Surrogate-model predictions

At the surrogate HSE06 hybrid DFT level, a defect pair of a scandium-on-aluminum substitution and a calcium-on-aluminum substitution in theta-aluminum(III) oxide shows a binding energy of the complex for n-type limit, E$_{F}$ = E$_{c}$ (> 0 is attractive) of 0.03 eV.